Machine-learning estimates for known or invented materials (not simulated directly).

crystal  symmetry  method  remark  result
amorphous Sr0.41Si0.38Al0.21O0.789N0.464  -  ML-r2SCAN meta-GGA  a learned potential made the glass  energy of formation -2.4 eV per atom
AlCdInAgSnF13  P42nm  ML-r2SCAN meta-GGA  -  electronic part of the relative permittivity (εel) 2.2